Predictions of a model fitted to DFT for possibly hypothetical materials (not calculations).

a-P0.6Ga0.4O2.1/4H-SiC interface / ML-r2SCAN with hybrid band edges (remark: a learned potential made the glass; this method failed a lab check) / electron barrier height: 2.5 eV
a-Al2Si2O7/Ge7Sn interface / ML-r2SCAN with hybrid band edges (remark: a learned potential made the glass; this method failed a lab check) / electron barrier height: 4.1 eV
amorphous P0.6Tm0.4O2.1 on Si / ML-r2SCAN with hybrid band edges, after melting in r2SCAN (remark: this method failed a lab check; 4f levels left out) / electron barrier height: 3.2 eV
amorphous Zr0.9La0.1O1.95 on 4H-SiC / ML-r2SCAN with hybrid band edges (remark: a learned potential made the glass; this method failed a lab check) / electron barrier height: 0.3 eV
amorphous P0.8Be0.2O2.2 on InAs / ML-r2SCAN with hybrid band edges (remark: a learned potential made the glass; this method failed a lab check) / electron barrier height: 5.1 eV
a-Tm0.9Mg0.1O1.45/InAlAs2 interface / ML-r2SCAN with hybrid band edges (remark: a learned potential made the glass; this method failed a lab check; 4f levels left out) / electron barrier height: 1.7 eV
a-Al2Mg2O5/1L MoSe2 interface / ML-r2SCAN with hybrid band edges (remark: a learned potential made the glass; this method failed a lab check) / electron barrier height: 2.4 eV
a-Hf0.6Tb0.4O1.8/GaN interface / ML-r2SCAN with hybrid band edges (remark: a learned potential made the glass; this method failed a lab check; 4f levels left out) / electron barrier height: 1.7 eV